{"formula": "La12Y3Sc", "sg": "Pmmn", "xc": "ML-r²SCAN", "free-carrier plasma frequency [eV]": 2.36}
{"formula": "tungsten(110) on a rutile-type germanium dioxide (101) substrate", "xc": "ML-r²SCAN+rVV10 with HSE06 band edges", "φBn [eV]": 0.50}
{"formula": "monoclinic Ca2In2S5", "sg": "No. 14", "case": "neutral indium vacancy, In-rich limit", "xc": "ML-r²SCAN+rVV10", "formation energy E_f [eV]": 3.83}
{"formula": "hexagonal tungsten mononitride (0001) on top of monoclinic yttrium niobate (22-1)", "xc": "ML-r²SCAN+rVV10 with HSE06 band edges", "remark": "this method failed a lab check", "φBn [eV]": 1.15}
{"formula": "rhombohedral PrHf2Ta3WC7", "sg": "No. 160", "case": "(01-18) facet", "xc": "an ML model of the study of adsorption in HSE06 (starting from r²SCAN's structures)", "HSE06 adsorption energy of CO [eV]": -1.56}
{"formula": "orthorhombic IrCoSn2", "sg": "No. 63", "xc": "ML-PBEsol + SOC", "room-temperature resistivity [μΩ·cm]": 33.5}
{"formula": "Sr2BeO3", "sg": "C2/c", "xc": "ML-r²SCAN0", "total (electronic + ionic) dielectric constant": 13.0}
{"formula": "a-Hf0.76Mg0.2La0.04Ox", "xc": "ML-r²SCAN", "remark": "a learned potential made the glass", "static k value": 18.4}
{"formula": "β-Al0.25In0.25Ga1.5O3/β-Al0.5Ga1.5O3 on β-AlGaO3(−201)", "xc": "an ML model of a dielectric-dependent hybrid + SOC", "remark": "this method failed a lab check", "valence-band offset (first layer minus the second layer) [eV]": 0.22}
{"formula": "Y(NbO3)3", "sg": "P21/c", "case": "(100) surface", "xc": "ML-r²SCAN", "ionization potential (IP) [eV]": 7.61}
{"formula": "Na2Cu2TiTe4", "sg": "C2/m", "xc": "ML-r²SCAN+rVV10", "free-carrier plasma frequency [eV]": 1.02}
{"formula": "α-Ta", "case": "dilute Hf solute", "xc": "ML-r²SCAN", "E_sol relative to the pure solute element [eV]": 0.50}
{"formula": "Ga4SnSiTe2", "sg": "I-42m", "xc": "ML-r²SCAN+rVV10", "bulk elastic modulus [GPa]": 54}
{"formula": "rhombohedral CoSnF6", "sg": "No. 148", "case": "(01-12) facet, from the bulk band edges", "xc": "ML-r²SCAN+U", "ionization potential (IP) [eV]": 8.62}
{"formula": "monoclinic SrPd2RhAs", "sg": "No. 11", "xc": "ML-r²SCAN", "bulk elastic modulus [GPa]": 106}
{"formula": "Cs4HfO4", "sg": "P21/c", "case": "Hf on Cs's site", "xc": "ML-HSE06", "remark": "further charges may be stable", "E(-1/0) - E_VBM [eV]": 4.32}
{"formula": "TiMnTa", "sg": "P3m1", "xc": "ML-r²SCAN", "E_form [eV atom⁻¹]": -0.03}
{"formula": "amorphous Hf50Bi29B21 oxynitride with 20% N", "xc": "ML-r²SCAN with HSE06's shift", "remark": "a learned potential made the glass; this method failed a lab check", "estimated optical gap E_opt from Tauc extrapolation [eV]": 3.36}
{"formula": "orthorhombic Mg21FeNiPbO24", "sg": "No. 26", "case": "at T = 300 K", "xc": "ML-r²SCAN+U", "isotopically pure lattice thermal conductivity [W/(m·K)]": 10.8}
{"formula": "cubic RuGe", "sg": "No. 198", "case": "antimony on the germanium site", "xc": "ML-HSE06", "remark": "further charges may be stable", "E(-1/0) - E_VBM [eV]": 0.59}
{"formula": "hexagonal Nd4HfGe3O14", "sg": "No. 182", "case": "arsenic on the hafnium site", "xc": "ML-r²SCAN with HSE06 band edges", "remark": "further charges may be stable; 4f levels left out", "E(-1/0) - E_VBM [eV]": 3.18}
{"formula": "a-Nb0.39Ge0.34Ti0.27Ox", "xc": "ML-r²SCAN", "remark": "a learned potential made the glass", "static k value": 15.4}
{"formula": "beta-NaAlO2", "xc": "ML-r²SCAN+rVV10", "me* [m0]": 0.45}
{"formula": "monoclinic CdSiS3", "sg": "No. 7", "case": "sulfur-on-cadmium antisite defect", "xc": "ML-r²SCAN+rVV10 with HSE06 band edges", "remark": "further charges may be stable", "E(0/+1) - E_VBM [eV]": 0.73}
{"formula": "β-In0.5Al0.5GaO3–β-Ga0.5Al1.5O3 heterointerface, coherently strained to (010)-oriented β-Ga2O3", "xc": "an ML model of a dielectric-dependent hybrid + SOC", "remark": "this method failed a lab check", "valence-band offset (first layer minus the second layer) [eV]": 0.35}
{"formula": "F-43m BAs(111)B on R-3m Sr2NI(0001)", "xc": "ML-r²SCAN+rVV10 with HSE06 band edges", "valence-band offset (film minus the substrate) [eV]": 0.86}
{"formula": "hexagonal CsGa3(SO3)2F6", "sg": "No. 186", "xc": "ML-r²SCAN", "hole effective mass mh* [m0]": 15.5}
{"formula": "LaAl0.25In0.75O3/PbTiO3 on PbSnO3(001)", "xc": "an ML model of a dielectric-dependent hybrid + SOC", "remark": "this method failed a lab check", "conduction-band offset (second layer minus the first layer) [eV]": -2.01}
{"formula": "rhombohedral Dy2IrGa16", "sg": "No. 160", "case": "(01-11) facet", "xc": "ML-r²SCAN", "surface energy [J/m²]": 0.79}
{"formula": "a-Ga0.46Sn0.25Al0.15Zn0.14Ox", "xc": "ML-r²SCAN+rVV10", "remark": "a learned potential made the glass", "E [GPa]": 124}
{"formula": "triclinic NH4BeCl3", "sg": "No. 1", "xc": "ML-r²SCAN+rVV10", "hole effective mass mh* [m0]": 4.4}
{"formula": "ZnBe2S3", "sg": "P3m1", "xc": "ML-r²SCAN+rVV10", "E_form [eV atom⁻¹]": -1.11}